At the ML-HSE06 hybrid DFT level, MgAl2Te4 [Amm2] shows an estimated E_g of 1.43 eV.

According to ML-r²SCAN+rVV10 with HSE06 band edges, cubic PtP2(100) on HfO2(011) [Pbca], fit 2 has a hole barrier from the film into the substrate of 3.06 eV.

According to ML-r2SCAN meta-GGA, the RhO2/SiGe(110) interface has an interface energy of -5.58 J/m^2.

At the ML-HSE06 hybrid DFT level, Gd3AsO7 [Cmcm] shows a high-frequency dielectric constant ε_∞ of 4.05.

According to ML-r²SCAN+rVV10, amorphous Zr0.55Si0.32Bi0.13O1.935 (remark: a learned potential made the glass) has a Young modulus of 96 GPa.

According to ML-r²SCAN with HSE06 band edges, a F dopant on an O site in BaAgP3O9 [P2_12_12_1] (remark: further charges may be stable) has a (−/0) CTL above the VBM of 2.95 eV.

According to ML-r²SCAN+rVV10, a (130)-oriented surface of Mg2HgSe3 [Cmc2_1] (from the bulk band edges) has an ionization potential of 6.32 eV.

According to ML-r²SCAN+rVV10, NH4In4ICl4 [Cm] has a formation enthalpy of -0.76 eV per atom.

At the ML-r²SCAN+rVV10 level, a TiSi2(010) [Cmcm]/tetragonal Sr2TiO4(110) stack (remark: this method failed a lab check) shows an ideal work of separation of 1.66 J/m^2.

At the ML-r2SCAN meta-GGA level, a (311)-oriented surface of Y6Zn23 [Fm-3m] shows a surface energy per unit area of 1.34 J/m^2.

According to ML-r2SCAN meta-GGA, Na2YPuS4 [P2/m] has an electron effective mass m* of 10.7 m_0.

According to ML-r2SCAN meta-GGA, Be-doped Ti at 550 K has a grain boundary segregation free energy of -0.39 eV.

At the ML-r²SCAN+rVV10 level, La5InS4 [I4/m] shows an estimated E_g of 0.00 eV.

According to ML-r²SCAN with HSE06 band edges, Sb on Ge's site in GeSi3O8 [P3221] (remark: further charges may be stable) has a (−/0) CTL above the VBM of 4.29 eV.

At the ML-r²SCAN+rVV10 level, ScCrS3 [R3m] shows a static ε_r of 14.9.

According to ML-r²SCAN+rVV10, amorphous Ge38S26Se20Te16 (remark: a learned potential made the glass) has a formation energy of -0.15 eV per atom.

At the ML-r2SCAN meta-GGA level, Sr2Pt [I-4] shows an estimated E_g of 0.00 eV.

According to ML-r²SCAN+rVV10 with HSE06 band edges, a Rb self-interstitial in RbAgCeCl6 [P-31c] (in the growth that favours it most) (remark: further charges may be stable) has an E_form (E_F at midgap) of 0.56 eV.

At the ML model of a dielectric-dependent hybrid+SOC level, the BaGe0.25Hf0.75O3/CaSnO3 heterojunction, strained to PrScO3 (001) (remark: this method failed a lab check) shows an electron barrier from the first layer into the second layer of -1.67 eV.

At the ML-r2SCAN meta-GGA level, a (100)-oriented surface of ordered Hf0.75Zr0.25C [Pm-3m] shows a r²SCAN adsorption energy of CO of -1.41 eV.

At the ML-r²SCAN+rVV10 level, Al2NbVTe6 [C2/c] shows a formation enthalpy of -0.48 eV per atom.

At the ML-r²SCAN+D3 level, amorphous Ge26S18Se56 (remark: a learned potential made the glass) shows a formation energy of -0.16 eV per atom.

According to ML-r²SCAN with HSE06 band edges, a Cl dopant on an O site in monoclinic BiScO3 (remark: further charges may be stable) has a (−/0) CTL above the VBM of 3.46 eV.

According to ML-r2SCAN meta-GGA, ordered PdIn0.75Ga1.25 [P-43m] has a formation enthalpy of -0.44 eV per atom.

According to ML-r²SCAN+rVV10 with HSE06 band edges, tetragonal Ca2ZnN2(001) on β-TeO3(01-12) has a hole barrier from the film into the substrate of 2.55 eV.

According to ML-r²SCAN with hybrid band edges, an amorphous P0.8Si0.2O1.75N0.44/GaN stack (remark: a learned potential made the glass; this method failed a lab check) has an electron barrier from the semiconductor into the insulator of 4.33 eV.

At the ML-HSE06 hybrid DFT level, CrGeRuO6 [P4_2nm] shows a high-frequency dielectric constant ε_∞ of 7.39.

At the ML-r2SCAN meta-GGA level, ZrPdBi [P6_3/mmc] shows a bulk modulus K of 115 GPa.

At the ML-r2SCAN meta-GGA level, Cu2HgVTe4 [Pmn2_1] shows a formation enthalpy of -0.20 eV per atom.

At the ML model of the study of adsorption in HSE06 (starting from r²SCAN+rVV10's structures) level, a (0001)-oriented surface of HgSiN [P-3m1] shows a HSE06 adsorption energy of S of 0.97 eV.

At the ML-r2SCAN meta-GGA level, GaTiTaO6 [P-42_1m] shows an estimated E_g of 2.62 eV.

According to ML-r²SCAN+rVV10 with HSE06 band edges, PbF2(110) covered by Rh(111) has an electron injection barrier of 2.71 eV.